Surrogate-model predictions

At the ML-predicted r²SCAN+rVV10 level, a film of tetragonal In(101) on tetragonal AuBr(001) (remark: this method failed a lab check: work of separation) shows a work of separation of 0.3 J/m².
At the ML-predicted r²SCAN+rVV10 level, Pnma Pt2Ge3(001) on P-3m1 La2O2Se(0001) (remark: this method failed a lab check: work of separation) shows a work of separation of 1.12 J/m².
According to ML-predicted r²SCAN+rVV10, a film of cubic SrTe(100) on orthorhombic RuSb2(010) has a work of separation of 0.41 J/m².
According to ML-predicted r²SCAN+rVV10, Rh(001) on ZrO2(111) (baddeleyite structure) (remark: this method failed a lab check: a work of adhesion's change between two substrates) has a work of separation of 1.62 J/m².
At the ML-predicted r²SCAN+rVV10 level, a film of cubic Ag(110) on tetragonal NdSF(001) (remark: this method failed a lab check: work of separation) shows a work of separation of 0.96 J/m².
According to ML-predicted r²SCAN+rVV10, R-3m RbTbSe2(0001) on P-3m1 SrMg2N2(0001) has a work of separation of 0.25 J/m².
According to ML-predicted r²SCAN+rVV10, Ir(001) on YTaO4(010) (M′-fergusonite structure) (remark: this method failed a lab check: a work of adhesion's change between two substrates) has a work of separation of 1.15 J/m².
According to ML-predicted r²SCAN+rVV10, a film of cubic Co2FeAl(111) on trigonal MgAl2C2(0001) (remark: this method failed a lab check: work of separation) has a work of separation of 2.45 J/m².
At the ML-predicted r²SCAN+rVV10 level, a film of cubic YRh2(111) on cubic Rb2S(111) (remark: this method failed a lab check: work of separation) shows a work of separation of 1.28 J/m².
According to ML-predicted r²SCAN+rVV10, a film of cubic ZnAl2O4(110) on orthorhombic NdScO3(100) has a work of separation of 3 J/m².
At the ML-predicted r²SCAN+rVV10 level, a film of hexagonal AlTi4N3(0001) on trigonal CaMg2Sb2(10-11) (remark: this method failed a lab check: work of separation) shows a work of separation of 2.01 J/m².
According to ML-predicted r²SCAN+rVV10, Pm-3m RuAl(110) on R-3m Bi2Se3(0001) (remark: this method failed a lab check: work of separation) has a work of separation of 1.22 J/m².
At the ML-predicted r²SCAN+rVV10 level, a film of monoclinic LuNbO4(110) on cubic LiCl(100) shows a work of separation of 0.65 J/m².
According to ML-predicted r²SCAN+rVV10, a film of cubic Cu(110) on orthorhombic CrB4(100) has a work of separation of 3.71 J/m².
According to ML-predicted r²SCAN+rVV10, a film of orthorhombic Ag2O3(110) on trigonal Se(10-10) has a work of separation of 1.51 J/m².
According to ML-predicted r²SCAN+rVV10, a film of rhombohedral NaLuS2(10-14) on orthorhombic Bi2SiO5(100) has a work of separation of 1.07 J/m².